Calculated results with some random noise added

[approximate HSE06] HfZrO4 (Pc), Al_Hf-W_Hf complex, an ordered alloy: reaction energy gain for Al_Hf(-1) + W_Hf(0) → Al_Hf–W_Hf(-1) = -0.45 eV
[approximate HSE06] monoclinic HfO2, single C atom replacing O paired with substitutional F on the O site at nearest-neighbour distance: binding energy for E_F pinned at the conduction band's bottom = 0.81 eV
[approximate HSE06] rutile TiO2, complex of Ga on the Ti sublattice and one Ga atom in place of a host Ti atom at nearest-neighbour separation (remark: sensitive to the host's soft mode; Ga_Ti–Ga_Ti can rearrange into a lower defect): 0/-2 level below the conduction band minimum = 2.77 eV
[approximate HSE06] crystalline InGaZnO4, with Ga and Zn ordered in rows, Li on the Zn sublattice paired with a single Sn atom replacing In at nearest-neighbour distance: thermodynamic +1/0 level above the valence band = 0.16 eV
[approximate HSE06] wurtzite AlN, Ca_Al substitution next to S in place of one N atom: E_B (neutral) = 4.88 eV
[approximate HSE06] monoclinic ZrO2, complex of N on the O sublattice and the Nb_Zr substitutional defect at nearest-neighbour separation: transition level above valence band (0/-1) = 4.23 eV
[approximate HSE06] wurtzite GaN, complex of Ca in place of one Ga atom and substitutional F on the N sublattice: complex binding energy, Ca_Ga(-1) + F_N(0) → Ca_Ga–F_N(-1) = 0.92 eV
[approximate HSE06] zinc-blende GaAs, one Ga atom in place of a host As atom as a nearest neighbour of Se at a site normally held by As: binding energy (positive if they attract) (Ga_As(-2) + Se_As(+1) → Ga_As–Se_As(-1)) = 0.75 eV
[approximate HSE06] bixbyite In2O3 (Ia-3), Mo on In's site next to interstitial O: thermodynamic charge transition level (+1/0) from the valence band = 2.14 eV
[approximate HSE06] θ-Al2O3 (C2/m), O vacancy as a nearest neighbour of Ga on the Al sublattice: binding energy (positive if they attract) (Ga_Al(0) + v_O(-1) → Ga_Al–v_O(-1)) = 1.58 eV
[approximate HSE06] Si (Fd-3m), mobile interstitial Sn in the 0 charge state, diamond-cubic (remark: In r2SCAN a form with the displaced host atom further from the guest, or the host further rearranged, lies up to 0.1 eV below the lowest compact form): rate-limiting migration barrier (in all three dimensions) = 0.91 eV